Estimated by a model fitted to DFT

Crystal  Functional  Remark  Work of separation [J/m²]
I4/mcm Mo5Si3(100) on Fm-3m RbBr(100)  surrogate r²SCAN+rVV10  this method failed a lab check: work of separation  0.6
HfO2(010) (Pbca) on orthorhombic Si2N2O(110)  surrogate r²SCAN+rVV10  -  3
orthorhombic AuSn4(010) on rhombohedral Ni3Se2(10-11)  surrogate r²SCAN+rVV10  -  0.8
Fm-3m Co(111) on Fm-3m ScS(100)  surrogate r²SCAN+rVV10  -  2
Im-3m Li(110) on P2/c Lu2WO6(001)  surrogate r²SCAN+rVV10  this method failed a lab check: work of separation  1.9
R-3m PdCoO2(01-12) on Fm-3m Ca(110)  surrogate r²SCAN+rVV10  -  2.8
cubic IrAs3(100) on orthorhombic PdSe2(001)  surrogate r²SCAN+rVV10  -  0.7
P63/mmc Sc2O2S(0001) on P63mc InN(0001)B  surrogate r²SCAN+rVV10  -  1.7
hexagonal TiB2(0001) on trigonal SrZn2P2(0001)  surrogate r²SCAN+rVV10  this method failed a lab check: work of separation  3
Pca21 ZrO2(100) on I4/mmm Ba4Sb2O(001)  surrogate r²SCAN+rVV10  -  1
Ni(111)/Pd2Si(11−21) (Fe2P type) stack  surrogate r²SCAN+rVV10  this method has passed no lab check, and failed one on pairs that react  3.6
P6/mmm ThIr5(11-21) on P6/mmm LaZn5(11-21)  surrogate r²SCAN+rVV10  -  4.3
rhombohedral Ni3S2(10-11) on cubic CsCl(110)  surrogate r²SCAN+rVV10  this method failed a lab check: work of separation  0.5
cubic HoRh(110) on monoclinic Ag2SiS3(001)  surrogate r²SCAN+rVV10  this method failed a lab check: work of separation  1.9
cubic Ti2C(100) on cubic MgRh2O4(100)  surrogate r²SCAN+rVV10  this method failed a lab check: work of separation  6.3
hexagonal WB2(0001) on cubic LiCl(100)  surrogate r²SCAN+rVV10  this method failed a lab check: work of separation  0.6
cubic Na(110) on cubic Ir3Ge7(110)  surrogate r²SCAN+rVV10  -  1.5
I41/amd Sn(101) on R-3m Pt2Te3(0001)  surrogate r²SCAN+rVV10  -  0.5
cubic ThRh3(100) on cubic Al(100)  surrogate r²SCAN+rVV10  -  6.4
P63/mmc AlTi4N3(0001) on Fd-3m YPt2(111)  surrogate r²SCAN+rVV10  -  4.8
cubic Nb(110) on orthorhombic SrNbO3(100)  surrogate r²SCAN+rVV10  -  2.4
tetragonal Ca4P2O(110) on monoclinic Ag2ZnSiS4(010)  surrogate r²SCAN+rVV10  -  0.8
hexagonal Ti2InN(10-10) on tetragonal V5Si3(100)  surrogate r²SCAN+rVV10  -  2.6
C2/c BiO2(11-1) on Fm-3m CaO(100)  surrogate r²SCAN+rVV10  -  0.8